CuTe on top of AlGaAs2(001) by ML-r2SCAN with HSE06 band edges (remark: this method failed a lab check) → φ_Bp 0.7 eV
La5Si3 on top of AlN(0001) by ML-r2SCAN with HSE06 band edges (remark: this method failed a lab check) → φ_Bp 3.7 eV
PtSn on top of CdTe(001) by ML-r2SCAN with HSE06 band edges (remark: this method failed a lab check) → φ_Bp 0.9 eV
YC2 on O-terminated diamond(110) by ML-r2SCAN with HSE06 band edges (remark: this method failed a lab check) → φ_Bp 1.8 eV
Cu2As on top of c-BN(110) by ML-r2SCAN with HSE06 band edges (remark: this method failed a lab check) → φ_Bp 3.2 eV
PtSn2 on top of Si(100), with Sr segregation by ML-r2SCAN with HSE06 band edges (remark: this method failed a lab check) → φ_Bp 0.6 eV
Zr3Cu4Si2 on top of ZnSe(110) by ML-r2SCAN with HSE06 band edges (remark: this method failed a lab check) → φ_Bp 1.6 eV
TiNi2Ga on top of Si(111), with N segregation by ML-r2SCAN with HSE06 band edges (remark: this method failed a lab check) → φ_Bp 0.7 eV
NbH2 on top of diamond(110) by ML-r2SCAN with HSE06 band edges (remark: this method failed a lab check) → φ_Bp 1.1 eV
Sc5Si3 on AlGaN2(000-1) by ML-r2SCAN with HSE06 band edges (remark: this method failed a lab check) → φ_Bp 2.6 eV
LaPd3 on AlGaN2(10-10) by ML-r2SCAN with HSE06 band edges (remark: this method failed a lab check) → φ_Bp 2.1 eV
Os on top of ZnO(10-10) by ML-r2SCAN with HSE06 band edges (remark: this method failed a lab check) → φ_Bp 2.3 eV